# Values estimated by a neural network for materials that may not exist

Formula	Space group	Functional	Permittivity at 633 nm (ε1)
La2Pd4SnBi3	P-4m2	ML-r²SCAN	-0.5
intermetallic AlZn<sub>2</sub>GaAu<sub>2</sub>	Fddd, no. 70	ML-r²SCAN	-14.8
intermetallic MgPd<sub>2</sub>Al<sub>3</sub>	Pmc2<sub>1</sub>, no. 26	ML-r²SCAN	-5.4
Au4 P3 Si9 V48	P6<sub>3</sub>/mmc, no. 194	ML-r²SCAN	-2.4
La3 Se4 Te1 Y8	R-3m, no. 166	ML-r²SCAN+rVV10	-2.7
Ir2 N6 Pr4 Rh1 Sm8	Cmcm, no. 63	ML-r²SCAN	3.7
Ti2W	Cm	ML-r²SCAN	-0.5
Cu1 Fe9 Mn6 Pd14 Ru4	P-4m2, no. 115	ML-r²SCAN	-2.9
CaRhP2	P2/m	ML-r²SCAN	7.7
ruthenium palladium antimonide (Ru<sub>2</sub>Pd<sub>3</sub>Sb<sub>5</sub>)	Pnma, no. 62	ML-r²SCAN+rVV10	3.2
intermetallic Mg<sub>4</sub>RhPt<sub>15</sub>	P4/mmm, no. 123	ML-r²SCAN	-15.3
intermetallic V<sub>2</sub>MoCr	P4/mmm, no. 123	ML-r²SCAN	6.4